Values estimated by a neural network (not calculations).

WC-type MoP (10-11) on a SnSe (100) [Pnma] substrate by ML-r2SCAN+rVV10 with HSE06 band edges (remark: this method failed a lab check) → φBn 0.1 eV
CrNi4Pt7 intermetallic [#2] by ML-r²SCAN → bulk modulus B 223 GPa
Al-B-Si-O glass (cation ratio Al:B:Si = 61:35:4) by ML-r2SCAN+rVV10 (remark: a learned potential made the glass) → ΔEf -2.9 eV atom⁻¹
silver niobium oxide Ag2Nb8O21 [#12] by ML-r²SCAN → static dielectric constant 48
Te4P6PtSe7 [#174] by ML-r2SCAN and r2SCAN+rVV10 → high-frequency relative permittivity 12
CsCl-type TbZn (110) on rhombohedral Ga2O3 (0001) by ML-r2SCAN+rVV10 (remark: this method failed a lab check) → ideal work of separation (W_sep) 2.7 J/m^2
La0.5Bi0.5YO3/LaSc0.75Y0.25O3 interface on a (001) LaLuO3 substrate by an ML model of a dielectric-dependent hybrid with spin–orbit coupling (remark: this method failed a lab check) → conduction band offset Ec(second layer) − Ec(first layer) 1.5 eV
amorphous In91Hf9 oxide by ML-r2SCAN+rVV10 (remark: a learned potential made the glass) → mass per unit volume 7.2 g/cm^3
(0 0 1) Sc5AsS6 surface [#2] by ML-r2SCAN+rVV10 → ionization potential (IP) 5.6 eV
Sc2(CN2)3 [I-43m] by ML-r²SCAN → modulus of elasticity in shear 29 GPa
Ba2SrCa3V4O16 [R-3m] by ML-r²SCAN → effective mass of electrons 4 m_e
LaSe2O5(OH) (2L) by ML-r2SCAN+rVV10 (remark: this method failed a lab check) → work of adhesion (Wad) 0.31 J/m^2
tetragonal PrOBr (001) deposited on cubic InP (111)A, lattice match 3 by ML-r2SCAN+rVV10 with HSE06 band edges (remark: 4f levels left out) → valence band offset Ev(film) − Ev(substrate) -2.8 eV
cubic Rb2TeCl6 (100) deposited on tetragonal CuGaS2 (110), lattice match 3 by ML-r2SCAN+rVV10 with HSE06 band edges → valence band offset Ev(film) − Ev(substrate) -1.4 eV
Si-Al-B-Sr-O glass (cation ratio Si:Al:B:Sr = 39:34:15:12) by ML-r2SCAN+rVV10 (remark: a learned potential made the glass) → ΔEf -3.0 eV atom⁻¹
Ir3Ni on amorphous SiO2 by ML-r²SCAN (remark: a learned potential made the glass; this method failed a lab check) → EWF 4.8 eV
1L arsenene in contact with NiSi2 (111) by ML-r2SCAN+rVV10 → unrelaxed work of separation W_sep 0.7 J/m^2
amorphous Al42Hf32Zr26 oxide by ML-r²SCAN (remark: a learned potential made the glass) → static relative permittivity 16
amorphous SrO on InGaAs2 by ML-r2SCAN with hybrid band edges (remark: a learned potential made the glass; this method failed a lab check) → conduction band offset (insulator minus the semiconductor) 1.8 eV
HgZn2O3 [Cmc21] by ML-r²SCAN → bulk modulus B 125 GPa
CoGa3/Si (111) Schottky junction, with Ca segregation by ML-r²SCAN → interfacial energy σ 0.4 J/m^2
Mo3Os/CdTe (001) Schottky junction by ML-r²SCAN → interfacial energy σ 1.5 J/m^2
SiO2 [#154], H interstitial (H_i), under the most favorable growth conditions for the defect by ML-r2SCAN with HSE06 band edges (remark: further charges may be stable) → defect formation energy at mid-gap 1.9 eV
mercury zinc telluride HgZn3Te4 [#31], Si on the Te site (Si_Te), under the most favorable growth conditions for the defect by ML-r2SCAN+rVV10 with HSE06 band edges (remark: further charges may be stable) → defect formation energy at mid-gap 2.4 eV
Zn-Hf-Sn-In-O glass (cation ratio Zn:Hf:Sn:In = 49:25:22:4) by ML-r2SCAN+rVV10 (remark: a learned potential made the glass) → mass per unit volume 7.1 g/cm^3
amorphous Zn0.8Si0.2O1.2/Ge interface by ML-r2SCAN with hybrid band edges (remark: a learned potential made the glass; this method failed a lab check) → conduction band offset (insulator minus the semiconductor) 0.9 eV
GaAsSb (75% Sb)/MgS0.3125Se0.4375Te0.25 interface on a (001) GaP0.25Sb0.75 substrate by ML-HSE06 with spin–orbit coupling (remark: this method failed a lab check) → valence band offset Ev(first layer) − Ev(second layer) 1.8 eV
FeGa2O4 [I41/amd] by ML-r2SCAN+U and PBEsol+U → static dielectric constant 13
solid solution of oxygen in aluminum at a temperature of 650 K by ML-r²SCAN → Gibbs free energy of grain boundary segregation -0.3 eV
chromium titanium oxide Cr2Ti2O7 [#7], neutral Ti vacancy (V_Ti), under titanium-rich conditions by ML-r2SCAN+U → E_form 10.6 eV
amorphous Sb oxynitride with 35% N by ML-HSE06 (remark: a learned potential made the glass) → predicted bandgap energy with band tails included 2.5 eV
La4PtPd3 intermetallic [#6] by ML-r²SCAN → bulk modulus B 75 GPa